Calculated results with some random noise added

{"compound": "β-Ga2O3", "system": "La(i) in charge state +3", "method": "approximate r2SCAN", "remark": "r2SCAN's barrier changed by +0.32 eV from the smaller supercell to the larger, so it may not be converged in the cell's size; In r2SCAN a form with the displaced host atom further from the guest, or the host further rearranged, lies up to 0.8 eV below the lowest compact form; The r2SCAN search in 90 sites also met a path whose top is at only about 1.1 eV", "diffusion barrier (along [0 1 0]) [eV]": 1.6}
{"compound": "HfO2", "system": "+3 state of interstitial Mn atoms, polar orthorhombic, unpaired electrons: 4", "method": "approximate HSE06", "remark": "r2SCAN's barrier changed by +0.44 eV from the smaller supercell to the larger, so it may not be converged in the cell's size", "kinetic barrier to long-range diffusion (along [0 0 1]) [eV]": 2.64}
{"compound": "HfSiO4", "space_group": "I41/amd", "system": "Ti_i with charge +2, zircon-type, unpaired electrons: 2", "method": "approximate r2SCAN", "migration barrier (along [0 0 1]) [eV]": 0.43}
{"compound": "BN", "system": "C on the N site paired with a N vacancy, q = 0, hexagonal", "method": "approximate r2SCAN", "migration barrier (in all three dimensions) [eV]": 5.62}
{"compound": "Al2O3", "space_group": "R-3c", "system": "diffusing Pt interstitials, q = 0, corundum", "method": "approximate r2SCAN", "remark": "r2SCAN's barrier changed by +0.32 eV from the smaller supercell to the larger, so it may not be converged in the cell's size", "hopping barrier for long-range diffusion (in all three dimensions) [eV]": 0.72}
{"compound": "ZrO2", "space_group": "P21/c", "system": "interstitial N diffusion, monoclinic, charge -3", "method": "approximate r2SCAN", "remark": "The r2SCAN search in 96 sites also met a path whose top is at only about 1.2 eV", "migration barrier (within the (1 0 0) plane) [eV]": 2.43}
{"compound": "ZrSiO4", "space_group": "I41/amd", "system": "Mn migration by the interstitial mechanism, zircon-type, charge 0, unpaired electrons: 3", "method": "approximate HSE06", "kinetic barrier to long-range diffusion (along [0 0 1]) [eV]": 0.32}
{"compound": "Ag", "space_group": "Fm-3m", "system": "Nb_Ag–V_Ag pair, fcc", "method": "approximate r2SCAN", "hopping barrier for long-range diffusion (in all three dimensions) [eV]": 0.75}
{"compound": "WS2", "space_group": "P63/mmc", "system": "Cl interstitial in charge state +1, bulk 2H", "method": "approximate HSE06", "long-range migration barrier (within the (0 0 1) plane) [eV]": 0.04}
{"compound": "TiC", "space_group": "Fm-3m", "system": "vanadium migration by the vacancy mechanism, rock-salt, on Ti's site, paired with a vacancy of Ti", "method": "approximate r²SCAN", "remark": "The search reached its limit of time before it had tried every likely hop, so a lower path is likelier than usual; The C atoms round a vacancy of Ti can bond to each other in many ways, of which a search meets only some", "3D migration barrier [eV]": 5.31}
{"compound": "Si2N2O", "system": "0 state of Cu interstitial, orthorhombic, unpaired electrons: 1", "method": "approximate r2SCAN", "migration enthalpy (along [0 0 1]) [eV]": 0.05}
{"compound": "AlN", "space_group": "P63mc", "system": "S migration by the interstitial mechanism, wurtzite, charge -2", "method": "approximate r2SCAN", "remark": "r2SCAN's barrier changed by +0.35 eV from the smaller supercell to the larger, so it may not be converged in the cell's size", "rate-limiting migration barrier (within the (0 0 1) plane) [eV]": 1.76}